ML estimates for real and hypothetical materials.

Gd8Lu7YO24 in P-1, triclinic
functional: ML-r2SCAN, quasi-harmonic to first order
mean linear thermal expansion at 300 K by r2SCAN: 7.1 10⁻⁶/K

dinickel silicide (001) [Pnma]/LaSb5O12(10-14) [R-3m] interface, lattice match 2
functional: ML-r2SCAN+rVV10 with HSE06 band edges
remark: this method failed a lab check
electron barrier: 1.43 eV

Mn3PtAs2 in I-42d, tetragonal
functional: ML-r2SCAN meta-GGA
bulk modulus: 90 GPa

Te2AsN3 in Cmc21
functional: ML-r2SCAN+rVV10
estimated band gap: 1.00 eV

Cs2SnS3 in P-1
functional: ML-r2SCAN+rVV10
formation energy: -1.16 eV/atom

Sr2HfSiO6 in Fm-3m
functional: ML-r2SCAN meta-GGA
static dielectric constant: 22.9

KTcO4 in I41/a, interstitial H
functional: ML-HSE06 hybrid DFT
remark: further charges may be stable
transition level above valence band (+1/0): 3.12 eV

LuNbO4 in P2/c, W on Nb's site
functional: ML-DD-RSH-CAM
remark: further charges may be stable
transition level above valence band (+1/0): 4.13 eV

Ag2ZnTiS4 in I-42m, tetragonal
functional: ML-HSE06 hybrid DFT
electronic permittivity: 6.56

Ti6IrNbO16 in P-6m2
functional: ML-r2SCAN+U
bulk modulus: 231 GPa

single-layer MoSi2N4 on a tantalum carbide (100) electrode
functional: ML-r2SCAN+rVV10
unrelaxed work of separation: 0.48 J/m²

GdHfNi4 in F-43m
functional: ML-r2SCAN meta-GGA
plasma frequency: 3.18 eV

titanium trialuminide (112) [I4/mmm]/zinc telluride (110) [F-43m] interface, lattice match 2
functional: ML-r2SCAN+rVV10 with HSE06 band edges
remark: this method failed a lab check
electron barrier: 0.96 eV

a-Si0.54Y0.33Ti0.13O1.18N0.44
functional: ML-HSE06 hybrid DFT
remark: a learned potential made the glass
estimated gap with tail states: 3.52 eV

crystalline Ta3PtN4–a-HfO2 interface
functional: ML-r2SCAN meta-GGA
remark: a learned potential made the glass; this method failed a lab check
effective work function: 4.73 eV

aluminum arsenide/InAlAs (In content 87.5%) interface, pseudomorphic on GaSb(001)
functional: ML-HSE06 + spin-orbit coupling
remark: this method failed a lab check
electron barrier from the first layer into the second: -0.62 eV